However they are worded, all statements below give machine-learned estimates of the named method's results, not calculations or measurements. Some random noise has been added.

According to ML-estimated HSE06, the E_bind (neutral defects, positive means attraction) for Al at a substitutional site next to a Na interstitial defect (Al(Ge)–Na(i)) in Ge equals about 1.1 eV.
With the ML-estimated HSE06 functional, the binding energy Eb for neutral pair from neutral constituents (energy cost of separating the pair) for La on Ge's site next to interstitial H in diamond-cubic Ge (Fd-3m) works out to about 1.7 eV.
The table lists the ML-estimated HSE06 interstitial binding energy (relative to the existing neutral cluster and a distant neutral interstitial, positive if bound) for a cluster of four Sb substituted next to a vacancy in Ge (germanium) with one H atom in an interstitial position attached as 0.9 eV.
The ML-estimated HSE06 prediction for the binding energy Eb for neutral defects (positive if bound) of the Au-F pair (Au_Ge–F_Ge) in zinc-blende Si0.5Ge0.5 (alloy with ordered site occupancy) is 1.6 eV.
Checked the ML-estimated HSE06 binding energy of the complex for neutral defects (positive if bound) for H on Si's site next to Pd on Si's site in zinc-blende SiGe (F-43m, an ordered alloy) and got about 1.7 eV.
For interstitial Ta next to interstitial W in diamond-cubic Ge (Fd-3m), ML-estimated HSE06 gives the binding energy (positive if they attract) (between neutral defects) as about 1.7 eV.
We report the ML-estimated HSE06 E_bind (positive = bound) for neutral defects for Cd on Ge's site next to Li on Ge's site in zinc-blende SiGe (F-43m, an ordered alloy) as about 2.3 eV.
In ML-estimated HSE06, the incremental binding energy (separate cluster and interstitial minus the combined complex, all neutral) associated with the defect in Si made by adding Mn at an interstitial site to a vacancy with four P on neighbouring lattice sites is 2.6 eV.
The ML-estimated HSE06 number for the interstitial trapping energy of a monovacancy with four Al substituted in its first shell in diamond-cubic Ge (Fd-3m) after capturing the Nb_i defect (remark: all defects neutral) is about 2.4 eV.
When the complex formed by a niobium interstitial defect and a substitutional sulfur impurity (Nbᵢ–S_Si) in diamond cubic silicon (Fd-3m) is treated with ML-estimated HSE06, the E_b (neutral pair from neutral constituents, energy cost of separating the pair) is 1.0 eV.
This section concerns Br on Si's site next to interstitial Nb in zinc-blende SiGe (F-43m, an ordered alloy), whose E<sub>bind</sub> for neutral defects (positive if bound) in ML-estimated HSE06 is 1.7 eV.
The ML-estimated HSE06 binding energy (positive if they attract) (between neutral defects) for the Zr-Mo pair (Zrᵢ–Mo(Ge)) in diamond-cubic germanium (Fd3̄m) is 2.16 eV.
In this work, the binding energy (positive if they attract) (between neutral defects) for Pd in an interstitial position complexed with substitutional Ni in diamond cubic elemental silicon at the ML-estimated HSE06 level is 1.2 eV.
ML-estimated HSE06 predicts the binding energy (neutral defects, positive = bound) for a vacancy of Ge next to interstitial Cu in zinc-blende SiGe (F-43m, an ordered alloy) to be about 2.9 eV.
